Estimates, from a fitted model

Columns: ML-estimated fundamental gap [electronvolts]; ML-estimated formation enthalpy [eV atom⁻¹]; ML-estimated relative permittivity
LiZnSbO4 | 3.78 -1.9 10.5
Ba2Sb2O7 | 3.83 -2.4 14.9
In0.24Ga0.76As | 1.10 -0.37 13.5
CaYCuS3 | 2.57 -1.9 13.5
PSeCl9 | 2.98 -0.59 5.4
Ba2ZnO2Cu2Se2 | 2.17 -1.7 18.0
Mg0.75Cu0.25CO3 | 3.49 -2.0 6.8
La3SiAgS6.85Se0.15 | 2.67 -1.8 14.6
orthorhombic Cs1.8Ag0.2Mn3Te4 [Fmmm] | 1.69 -0.8 10.5
CaF6NaSc | 9.41 -4.0 7.4
trigonal ytterbium difluoride [P-3m1] | 2.85 -4.0 8.4
K4Ag9(SbSe3)4 | 1.60 -0.46 15.3
NaHo7S11 | 2.56 -2.3 18.0
hexagonal Ga4GeC4 [P63mc] | 1.88 0.17 15.9
Cr10SnO15 | 2.70 -2.3 13.3
Na2SnWO6 | 3.43 -2.1 24.3
Zn2NbAs3 | 0.87 -0.36 15.8
In1.81Ga0.19HgSe4 | 1.44 -0.55 13.2
Rb4Sn(PbI4)3 | 1.53 -1.0 22.2
AuCsS | 2.52 -0.8 8.2
Rb6HoCrPb3O12 | 1.90 -1.8 12.5
HgPdI | 1.57 -0.32 14.4
CsSn0.98Ge0.02Br3 | 1.82 -1.4 29.6
KRuSeO | 0.69 -1.0 10.6
NaBeH3 | 5.37 -0.21 7.8
Sr0.93Ba0.07O2 | 4.35 -2.2 12.7
Rh0.0402Ir0.6298Se2 | 0.62 -0.39 15.6
Zn0.25Cd0.75Ga2Se4 | 2.39 -0.75 9.9
Ca3P6O6Al8 | 2.62 -2.0 12.6
Cs4Sn3CdI12 | 1.51 -1.0 25.7
SrLu2S4 | 2.97 -2.4 13.2
NdRb3P2O8 | 7.02 -2.9 9.6